Machine-learning estimates, not calculations

When a film of PtSn₂(110) on CaBr₂(100) is calculated with estimated r2SCAN+rVV10 (remark: this method failed a lab check: work of separation), the ideal work of separation (W_sep) is 0.23 J m-2.
We ran estimated r2SCAN+rVV10 on a film of ZrRh₃(111) on KH(100) (remark: this method failed a lab check: work of separation) and found that its ideal work of separation (W_sep) is 1.22 J m-2.
We ran estimated r2SCAN+rVV10 on a film of Sr₂B₂O₅(100) on OsAs₂(010) and found that its ideal work of separation (W_sep) is 0.41 J m-2.
We ran estimated r2SCAN+rVV10 on F-43m CdSe(100) on Fm-3m GeTe(100) and found that its ideal work of separation (W_sep) is 0.63 J m-2.
When a film of YZn(100) on Mo₅Si₃(110) is calculated with estimated r2SCAN+rVV10, the ideal work of separation (W_sep) is 3.38 J m-2.
We ran estimated r2SCAN+rVV10 on Fm-3m ZrB12(111) on P63mc PbI2(0001) [4H polytype] (remark: this method failed a lab check: work of separation) and found that its ideal work of separation (W_sep) is 0.36 J m-2.
We ran estimated r2SCAN+rVV10 on a film of RuB₂(001) on P(010) (remark: this method failed a lab check: work of separation) and found that its ideal work of separation (W_sep) is 2.85 J m-2.
We ran estimated r2SCAN+rVV10 on a film of CuAu₃(111) on LiNbO₂(0001) (remark: this method failed a lab check: work of separation) and found that its ideal work of separation (W_sep) is 1.11 J m-2.
When a film of Pt₅Se₄(001) on body-centered cubic W(100) is calculated with estimated r2SCAN+rVV10, the ideal work of separation (W_sep) is 3.21 J m-2.
We ran estimated r2SCAN+rVV10 on a film of Nb₂Se₃(101̄) on Nb₅Se₄(100) and found that its ideal work of separation (W_sep) is 0.61 J m-2.
When the interface between Mg(0001) and rhombohedral perovskite-structured LaAlO₃(112̄0) is calculated with estimated r2SCAN+rVV10 (remark: this method failed a lab check: a work of adhesion's change between two substrates), the separation work is 0.91 J m-2.
When a film of Cu₃Au(100) on Gd₂BiO₂(103) is calculated with estimated r2SCAN+rVV10, the ideal work of separation (W_sep) is 1.71 J m-2.